Note: every value here is a machine-learned estimate of the named method's result; none was calculated or measured. Some random noise has been added.

Applied to Fe(110)/Pt-ended PtCoO2(0001) with Cl at 10.2 atoms per nm² between film and substrate (remark: this method has passed no lab check, and failed one on pairs that react), ML-r2SCAN+rVV10 gives the interfacial work of separation as about 1.7 J/m².
We report the ML-r2SCAN+rVV10 work of separation after relaxation for an overlayer of Ti(0001) on LaScO3(010) with N at a coverage of 1/3 ML at the buried interface (remark: this method failed a lab check: a work of adhesion's change between two substrates) as about 2.6 J/m².
When Au(111) bonded to MoN-ended MoN(11-20) with 6.3e14 Ti atoms per square centimetre in between (remark: not checked against measurements) is treated with ML-r2SCAN, the relaxed separation energy per unit area is 3.1 J/m².
With the ML-r2SCAN+rVV10 functional, the work of adhesion (energy per area to part the interface into relaxed surfaces, leaving the impurity where the energy is lower) for a film of Cd(0001) on CaO(110) with 11.5 F atoms per square nanometre at the interface (remark: this method failed a lab check: a work of adhesion's change between two substrates) works out to about 2.6 J/m².
The table lists the ML-r2SCAN+rVV10 relaxed work of separation for W(110) on Ni2Si(210) with H at a dose of 7.3e14 cm^-2 trapped beneath the film (remark: this method has passed no lab check, and failed one on pairs that react) as 3.2 J/m².
Modelling the Ag(111)/ZrO2-ended BaZrO3(001) interface with a sheet density of 3.4e14 N atoms per cm² (remark: not checked against measurements) with ML-r2SCAN, one finds that the relaxed work of separation (cost per unit area of detaching the film, with the impurity on the more favourable face) is 0.03 J/m².
Next is the Mo(110)/C-ended W2C(110) interface with an amount of S equivalent to 1/2 ML (remark: not checked against measurements), where ML-r2SCAN puts the impurity-modified work of separation at 0.73 J/m².
If ML-r2SCAN is used for the Ir(001)/LiYF4(112) boundary decorated with Cr at a coverage of 0.46 ML (remark: not checked against measurements), the resulting work of separation (relaxed separated slabs minus the joined interface, per unit area, with the impurity on its preferred side) is 0.9 J/m².
System: the Cu(111)/LaGaO3(100) boundary decorated with S at 0.77 monolayer coverage (remark: not checked against measurements); functional: ML-r2SCAN; relaxed work of separation: 0.2 J/m².
Our ML-r2SCAN+rVV10 estimate of the relaxed work of separation (cost per unit area of detaching the film, with the impurity on the more favourable face) for the Co(0001)/rutile-structured TiO2(100) junction incorporating 1.1e15 F atoms per square centimetre (remark: this method failed a lab check: a work of adhesion's change between two substrates) is 0.7 J/m².
For Pt(001) in contact with PdCoO2(01-12) across an interface containing 4.4 atoms of O per square nanometre (remark: not checked against measurements), ML-r2SCAN gives the work of separation as 1.3 J/m².
For the work of adhesion (energy per area to part the interface into relaxed surfaces, leaving the impurity where the energy is lower) of a layer of Nb(110) on a substrate of YF3(010) with S at 0.50 monolayer coverage sandwiched between them (remark: not checked against measurements), ML-r2SCAN yields about 0.0 J/m².
The ML-r2SCAN value of the impurity-modified work of separation for Rh(111) deposited over 7.5 Cl atoms per square nanometre on Sr-ended SrHfO3(101) (remark: not checked against measurements) is about 0.41 J/m².
For reference, the ML-r2SCAN work of separation (relaxed separated slabs minus the joined interface, per unit area, with the impurity on its preferred side) for the interface between CuAu(101) and tetragonal zirconia-structured HfO2(101) containing 2.2e14 atoms/cm² of N (remark: not checked against measurements) is 0.49 J/m².
Property: work of separation; system: RuAl(110) on YAlO3(100) with F at 9.2 atoms per nm² where the two meet (remark: this method failed a lab check: a work of adhesion's change between two substrates); ML-r2SCAN+rVV10 value: 1.41 J/m².
The table lists the ML-r2SCAN+rVV10 work of separation after relaxation for the Cu(111)-on-NaTaO3(010) interface carrying 7.8 atoms/nm² of F (remark: this method failed a lab check: a work of adhesion's change between two substrates) as 0.80 J/m².
